Estimates, from a fitted model

Each compound, then its ML-estimated energy gap [electron volts]
CeNF: 2.2
Hf2SN2: 3.1
K2SrGeO4: 4.8
BiOBr0.06I0.94: 1.7
Cd0.99Ca0.01O: 2.5
As0.9Ge0.1: 0.9
Na0.85AgCu2.15S3Se: 1.3
RbScTe2: 1.7
CsDyCd0.98Zn0.02Se3: 2.5
CaMg2InN3: 2.3
Si0.068Ge0.7328C0.1832Sn0.016: 0.8
Tl2Ba3S4: 2.6
Ca3Dy2P4S16: 3.0
V2C4O5F12: 3.3
Rb3Lu(SeH)6: 2.9
Tl5.88Ag0.12SI4: 2.0
Y2Si0.2Ge0.8I2: 0.51
Mg2.8Cd0.2S4: 3.3
Li2NaSmCl6: 6.3
SmBi4H3C3S12: 1.9
BeS0.05Te0.95: 2.8
InSi0.08Ge0.92S3: 2.2
K1.5Rb0.5SiSe3: 2.7
trigonal YMn2As2 (P-3m1): 0.70
Mg2TiZn6O10: 3.6
SrMgSiSe4: 3.2
KRbGeS3: 3.1
Sm0.05Gd0.95H2NO5: 4.9
cubic GaTeRh (P2_13): 0.73
Mg3(TaO4)2: 5.1
In0.59Ga0.41As: 0.70
Cd3.6Zn0.4GeSe6Co0.005: 1.8